1. β-AlGaO3/β-Al0.5In0.5GaO3 on β-Al1.25In0.25Ga0.5O3(−201): an ML model of a dielectric-dependent hybrid with spin–orbit coupling (remark: this method failed a lab check) hole barrier from the first layer into the second -0.64 eV
2. β-Al0.75Ga1.25O3/β-AlGaO3 on β-Al0.5In0.25Ga1.25O3(001): an ML model of a dielectric-dependent hybrid with spin–orbit coupling (remark: this method failed a lab check) hole barrier from the first layer into the second 0.06 eV
3. junction between NaTaO3 and KTaO3 (substrate: SrZr0.25Ti0.75O3(001)): an ML model of a dielectric-dependent hybrid with spin–orbit coupling (remark: this method failed a lab check) hole barrier from the first layer into the second -0.05 eV
4. junction between Ba0.5Ca0.5SnO3 and CaSnO3 (substrate: PbSnO3(001)): an ML model of a dielectric-dependent hybrid with spin–orbit coupling (remark: this method failed a lab check) hole barrier from the first layer into the second 0.02 eV
5. CaSnO3/PbGeO3 on SrHf0.25Ti0.75O3(001): an ML model of a dielectric-dependent hybrid with spin–orbit coupling (remark: this method failed a lab check) hole barrier from the first layer into the second -1.57 eV
6. CaZr0.75Ti0.25O3/LaAl0.5Sc0.5O3 on LaAl0.75In0.25O3(001): an ML model of a dielectric-dependent hybrid with spin–orbit coupling (remark: this method failed a lab check) hole barrier from the first layer into the second -0.19 eV
7. junction between PbTiO3 and Sr0.5Pb0.5Sn0.5Ge0.5O3 (substrate: Sr0.5Pb0.5SnO3(001)): an ML model of a dielectric-dependent hybrid with spin–orbit coupling (remark: this method failed a lab check) hole barrier from the first layer into the second 0.61 eV
8. junction between NaNbO3 and K0.5Ag0.5NbO3 (substrate: Ca0.5Pb0.5Zr0.5Ge0.5O3(001)): an ML model of a dielectric-dependent hybrid with spin–orbit coupling (remark: this method failed a lab check) hole barrier from the first layer into the second -0.37 eV
9. β-Al0.25Ga1.75O3/β-Al0.75In0.5Ga0.75O3 on β-Al0.25Ga1.75O3(001): an ML model of a dielectric-dependent hybrid with spin–orbit coupling (remark: this method failed a lab check) hole barrier from the first layer into the second -0.15 eV
10. junction between SrZrO3 and K0.5Na0.5TaO3 (substrate: PbZr0.25Ti0.75O3(001)): an ML model of a dielectric-dependent hybrid with spin–orbit coupling (remark: this method failed a lab check) hole barrier from the first layer into the second -0.27 eV
11. junction between BaTiO3 and NaSbO3 (substrate: SrSnO3(001)): an ML model of a dielectric-dependent hybrid with spin–orbit coupling (remark: this method failed a lab check) hole barrier from the first layer into the second 0.77 eV
12. junction between SrSnO3 and KTaO3 (substrate: Ba0.5Sr0.5ZrO3(001)): an ML model of a dielectric-dependent hybrid with spin–orbit coupling (remark: this method failed a lab check) hole barrier from the first layer into the second -0.54 eV
13. junction between PbTiO3 and LaGa0.5Sc0.5O3 (substrate: SrHf0.25Ge0.75O3(001)): an ML model of a dielectric-dependent hybrid with spin–orbit coupling (remark: this method failed a lab check) hole barrier from the first layer into the second 1.20 eV
14. junction between β-Al1.25In0.5Ga0.25O3 and β-Ga2O3 (substrate: β-Al0.75Ga1.25O3(001)): an ML model of a dielectric-dependent hybrid with spin–orbit coupling (remark: this method failed a lab check) hole barrier from the first layer into the second -0.02 eV
15. junction between β-Al1.25In0.25Ga0.5O3 and β-Al0.75Ga1.25O3 (substrate: β-Ga2O3(001)): an ML model of a dielectric-dependent hybrid with spin–orbit coupling (remark: this method failed a lab check) hole barrier from the first layer into the second -0.16 eV
16. junction between PbTiO3 and Ba0.5Sr0.5TiO3 (substrate: LSAT(001)): an ML model of a dielectric-dependent hybrid with spin–orbit coupling (remark: this method failed a lab check) hole barrier from the first layer into the second 1.00 eV
17. BiAl0.5Sc0.5O3/KNb0.5Sb0.5O3 on LaAlO3(001): an ML model of a dielectric-dependent hybrid with spin–orbit coupling (remark: this method failed a lab check) hole barrier from the first layer into the second 1.44 eV
18. junction between BaSn0.25Ti0.75O3 and BiYO3 (substrate: KTaO3(001)): an ML model of a dielectric-dependent hybrid with spin–orbit coupling (remark: this method failed a lab check) hole barrier from the first layer into the second -1.21 eV
19. junction between BaSnO3 and LaAl0.25Sc0.75O3 (substrate: LaLuO3(001)): an ML model of a dielectric-dependent hybrid with spin–orbit coupling (remark: this method failed a lab check) hole barrier from the first layer into the second -0.47 eV
20. junction between PbHfO3 and Sr0.5Ca0.5Sn0.25Ti0.75O3 (substrate: KNb0.5Sb0.5O3(001)): an ML model of a dielectric-dependent hybrid with spin–orbit coupling (remark: this method failed a lab check) hole barrier from the first layer into the second 0.89 eV
21. junction between PbHfO3 and CaHfO3 (substrate: Ba0.5Ca0.5HfO3(001)): an ML model of a dielectric-dependent hybrid with spin–orbit coupling (remark: this method failed a lab check) hole barrier from the first layer into the second 1.10 eV
22. junction between β-Al0.75Ga1.25O3 and β-AlGaO3 (substrate: β-Ga2O3(001)): an ML model of a dielectric-dependent hybrid with spin–orbit coupling (remark: this method failed a lab check) hole barrier from the first layer into the second 0.06 eV
23. junction between BaTi0.5Ge0.5O3 and AgSbO3 (substrate: SrTiO3(001)): an ML model of a dielectric-dependent hybrid with spin–orbit coupling (remark: this method failed a lab check) hole barrier from the first layer into the second -0.52 eV
24. junction between NaSbO3 and BiSc0.5Lu0.5O3 (substrate: SrZr0.5Sn0.5O3(001)): an ML model of a dielectric-dependent hybrid with spin–orbit coupling (remark: this method failed a lab check) hole barrier from the first layer into the second -1.22 eV